Read every value below as a machine-learned estimate of what the stated method would give, not as a calculation or measurement. Some random noise has been added.

If you need the segregation energy (negative when the best interface site is more stable than a site inside the semiconductor) for an extra Pt atom between lattice sites at the NbIr/Si(001) interface (remark: an idealized interface), estimated r2SCAN gives -2.5 eV.
Estimated energy of segregation (dopant at the optimal interface site minus dopant in the semiconductor) for substitutional As at an interface site in the Cu/Ge(110) stack (remark: an idealized interface) (estimated r2SCAN): about -1.06 eV.
Going by estimated HSE06, the total binding energy (energy released on assembling the neutral cluster from isolated neutral defects) for the vacancy-dopant cluster GeBeV in silicon should be about 2.29 eV.
The estimated r2SCAN result for the work of separation (relaxed, with the impurity staying on whichever surface gives the lower energy) of a film of Co(0001) on rutile-type TiO2(101) with Cl at 1/2 monolayer coverage at the interface (remark: not checked against measurements) is 0.07 J/m².
